Rough figures, taken from calculations and perturbed at random

| Compound | System | Functional | Remark | Result |
|---|---|---|---|---|
| monoclinic HfO2 | complex of F at an O site and substitutional Ti on the Hf sublattice | approximate HSE06 | - | depth of the 0/-1 level below the CBM 0.44 eV |
| bixbyite In2O3 | C on O's site next to Sn on In's site | approximate HSE06 | C_O–Sn_In(+7) has rearranged away from the named sites; C_O–Sn_In(+7) may not be converged; C_O–Sn_In(+5) may not be converged | +7/+5 thermodynamic level below the CBM 1.59 eV |